Machine-learning estimates, not calculations

Calculations on the N–Na complex (N_i–Na_Hf) in monoclinic hafnium oxide with estimated HSE06 (remark: shallow levels aren't counted) yield a (4-/6-) CTL above the VBM of 4.26 eV.